{"formula": "P6_3/mmc LaSeF (10-12)/Fm-3m ZrN (100) stack", "xc": "ML-r2SCAN+rVV10", "remark": "this method failed a lab check", "ideal work of separation (W_sep) [J m-2]": 1.16}
{"formula": "SnNi2Zr2Ge2O12", "sg": "#220", "case": "T = 300 K", "xc": "ML-r2SCAN+U", "κ_lat without phonon-isotope scattering [W m-1 K-1]": 4.2}
{"formula": "Ni4Te3S", "sg": "#25", "xc": "ML-r²SCAN", "bulk modulus B [GPa]": 65}
{"formula": "AlIn3Cu2", "sg": "#160", "xc": "ML-r²SCAN", "shear modulus [GPa]": 34.1}
{"formula": "La3In/InAlAs2 (001)", "xc": "ML-r²SCAN", "interface energy [J m-2]": -2.08}
{"formula": "InMg2NaF8", "sg": "#65", "xc": "ML-r²SCAN", "effective mass of electrons [m₀]": 0.65}
{"formula": "olivine-type calcium orthogermanate", "case": "As(Ge) defect", "xc": "ML-HSE06", "remark": "further charges may be stable", "acceptor ionization energy (0/−1) [eV]": 4.31}
{"formula": "HgCa2Se2S", "sg": "#88", "xc": "ML-r2SCAN and r2SCAN+rVV10", "static ε_r": 17.5}
{"formula": "Bi2HgCd4ZnTe9", "sg": "#2", "xc": "ML-r2SCAN+rVV10", "remark": "without LO-TO splitting", "highest Γ-point phonon frequency [cm⁻¹]": 175}
{"formula": "PdSb2/Si (100), with Ag segregated at the interface", "xc": "ML-r2SCAN with HSE06 band edges", "remark": "this method failed a lab check", "n-type Schottky barrier height [eV]": 0.65}
{"formula": "β-In2O3/β-Al0.5Ga1.5O3 on β-Al1.25In0.5Ga0.25O3(−201)", "xc": "an ML model of a dielectric-dependent hybrid + spin-orbit coupling", "remark": "this method failed a lab check", "hole barrier from β-In2O3 into β-Al0.5Ga1.5O3 [eV]": 0.63}
{"formula": "Mg2SiN(20-21) slab", "sg": "#194", "xc": "ML-r²SCAN", "surface formation energy [J m-2]": 0.87}
{"formula": "Cu4GaY", "sg": "#216", "xc": "ML-r²SCAN", "bulk modulus B [GPa]": 119}
{"formula": "TaAlBa4O8", "sg": "#14", "case": "Br(O) defect, defect formation energy minimized over growth conditions", "xc": "ML-r2SCAN with HSE06 band edges", "remark": "further charges may be stable", "energy of defect formation with the Fermi level at the gap centre [eV]": 1.06}
{"formula": "Sr2CrWO6", "sg": "I4/mmm", "case": "(100) surface, from the bulk band edges", "xc": "ML-r2SCAN+U", "IP [eV]": 3.99}
{"formula": "In0.5625Ga0.4375As0.875P0.125/ZnSe, coherently strained to (001)-oriented InP", "xc": "ML-HSE06 + spin-orbit coupling", "remark": "this method failed a lab check", "electron barrier from In0.5625Ga0.4375As0.875P0.125 into ZnSe [eV]": 0.55}
{"formula": "TiIn2Te3RuO16(010) slab", "sg": "#15", "xc": "ML-r²SCAN", "surface formation energy [J m-2]": 1.00}
{"formula": "Mn2Sc2B2CO7", "sg": "#2", "xc": "ML-r²SCAN", "remark": "without LO-TO splitting", "highest Γ-point phonon frequency [cm⁻¹]": 1438}
{"formula": "Bi(0001) on C-ended WC(0001) (tungsten carbide structure)", "xc": "ML-r2SCAN+rVV10", "remark": "this method failed a lab check", "separation work [J m-2]": 1.60}
{"formula": "P4_2/m PdS (110)/F-43m BP (110) stack", "xc": "ML-r2SCAN+rVV10", "remark": "this method failed a lab check", "ideal work of separation (W_sep) [J m-2]": 1.44}
{"formula": "interface between In3Zr and Al2O3", "xc": "ML-r²SCAN", "remark": "a learned potential made the glass; this method failed a lab check", "effective gate work function φ_m,eff [eV]": 4.02}
{"formula": "Nb5Te4 on InAlAs2(001)", "xc": "ML-r2SCAN with HSE06 band edges", "remark": "this method failed a lab check", "n-type Schottky barrier height [eV]": 0.61}
{"formula": "TlGaFe4CO10", "sg": "P-1", "case": "(21-2) surface", "xc": "ML-r2SCAN+U", "IP [eV]": 5.99}
{"formula": "BaLiKCl4", "sg": "#156", "xc": "ML-r2SCAN+rVV10", "valence-band hole effective mass [m₀]": 2.74}
{"formula": "In0.5Al0.5As0.6875Sb0.3125/In0.375Al0.625As0.875Sb0.125 on InP(001)", "xc": "ML-HSE06 + spin-orbit coupling", "remark": "this method failed a lab check", "electron barrier from In0.5Al0.5As0.6875Sb0.3125 into In0.375Al0.625As0.875Sb0.125 [eV]": 0.03}
{"formula": "Ta3LaO9(001) slab", "sg": "#12", "case": "from the bulk band edges", "xc": "ML-HSE06", "IP [eV]": 6.60}
{"formula": "Au3Mg(10-11) slab", "sg": "#187", "xc": "ML-r²SCAN", "surface formation energy [J m-2]": 0.96}
{"formula": "interface between Fe3Os and HfO2, interfacial oxygen 2 nm⁻²", "xc": "ML-r²SCAN", "remark": "a learned potential made the glass; this method failed a lab check", "effective gate work function φ_m,eff [eV]": 4.52}
{"formula": "Ca3BAsS7", "sg": "#62", "xc": "ML-r2SCAN+rVV10", "valence-band hole effective mass [m₀]": 2.18}
{"formula": "AgTa0.75Sb0.25O3/KNb0.25Sb0.75O3 on NaTaO3(001)", "xc": "an ML model of a dielectric-dependent hybrid + spin-orbit coupling", "remark": "this method failed a lab check", "electron barrier from AgTa0.75Sb0.25O3 into KNb0.25Sb0.75O3 [eV]": -0.75}
{"formula": "UAgDyO5", "sg": "#14", "xc": "ML-r2SCAN+rVV10", "formation energy per atom [eV atom⁻¹]": -2.95}
{"formula": "Bi2CdO4", "sg": "#227", "xc": "ML-PBEsol+U", "clamped-ion dielectric permittivity ε(∞)": 6.08}